Values estimated by a neural network for known or invented materials (not simulated directly)

Within ML-r2SCAN, ZnNiTi2 (space group P4/mmm) is found to have a log-log slope of magnetic moment versus volume of 1.35.
Ca8Br3Cl4F9 (space group C2/m) was studied in ML-r2SCAN+rVV10 shifted to the HSE06 gap, where its real refractive index (589 nm) equals 1.68.